Values estimated by a neural network for materials that may not exist

At the ML-r²SCAN level, La4AlSn8 [Pmm2, orthorhombic] shows a Poisson ratio of 0.260. At the ML-r²SCAN level, ScBa3Al8 [P3m1, trigonal] shows an atomic volume of 23.9 Å3/atom. At the ML-r²SCAN level, Mn2Cr3Au18S9 [Amm2, orthorhombic] shows a Fermi-level spin polarization magnitude of 0.7 %. According to ML-r²SCAN, YPt3Te [I4mm, tetragonal] has a real permittivity ε′ at 633 nm of 3.5.